Estimates, from a fitted model

# ML-estimated band gap energy [eV]; ML-estimated volume per atom V₀ [Å^3]; ML-estimated hardness [gigapascals]
monoclinic SrTi₂Ta₂O₁₁ (No. 8), 3.34 13.12 7.9
Ba₂Sb₂O₇, 3.83 14.68 8
Mg10Ir16(Bi2O17)3, 0.30 11.29 11
Na₂B₅H₄.₉₂Ag₀.₀₈O₁₁, 4.47 9.62 3.1
Lu0.78Eu0.22PO4, 4.84 11.93 9
Ag₄CdI₆, 2.72 34.5 0.49
In₁.₆₅Cu₁.₇Se₁.₃, 0.82 19.58 2.1
SrFe(IO₃)₅, 2.43 15.20 2.8